These calculated values have been blurred a little, so none is exact

approximate DFT-HSE06 predicts that the Nb(Hf)–V(Hf) complex in m-HfO2 (remark: the host may rearrange around Nb_Hf–v_Hf(+1); Nb_Hf–v_Hf can rearrange into a lower defect) has a transition level above valence band (+1/-3) of 1.39 eV.